Surrogate-model predictions for real and hypothetical materials (not simulated directly)

Ni2Pd3Cu3 (space group Immm, orthorhombic); ML-r2SCAN; G-modulus 60 GPa
HgZn2SeS2 (space group Cmc21), Tb on Hg's site; ML-r2SCAN+rVV10 with HSE06 band edges (remark: further charges may be stable; 4f levels left out); (+/0) donor level above the valence band 1.89 eV
BaSO4(100) (baryte structure) covered by Sn(100); ML-r2SCAN+rVV10 with HSE06 band edges; n-type Schottky barrier 3.24 eV
AgGaO2 (space group R-3m, rhombohedral), O monovacancy (V_{O}); ML-DD-RSH-CAM (remark: further charges may be stable); (+/0) donor level above the valence band 1.90 eV
KAc2CuS4 (space group Cmcm, orthorhombic); ML-HSE06; estimated Eg 2.17 eV
LuSCl (space group Pmmn, orthorhombic); ML-r2SCAN and r2SCAN+rVV10; static dielectric constant 9.4
In0.5625Ga0.4375P0.375Sb0.625/MgS0.1875Se0.3125Te0.5 heterostructure, coherently strained to (001)-oriented GaSb; ML-HSE06 with spin–orbit coupling (remark: this method failed a lab check); valence band discontinuity ΔEv (positive if higher in In0.5625Ga0.4375P0.375Sb0.625) 1.43 eV
CaPtAl2 (space group Cmcm, orthorhombic); ML-r2SCAN; intrinsic resistivity at 300 K 16.0 μΩ cm
Nb (space group P63/mmc, hexagonal), dilute limit of Mn doping; ML-r2SCAN; impurity solution energy relative to its pure element 0.15 eV
CoBiF6 (space group R-3); ML-HSE06; estimated Eg 3.33 eV
HfTiSe4(100) (space group C2/m, monoclinic); ML-r2SCAN; surface energy 0.11 J/m2
W0.75Ta0.16Si0.05Mo0.04 glass; ML-r2SCAN (remark: a learned potential made the glass); material density 16.65 g/cm3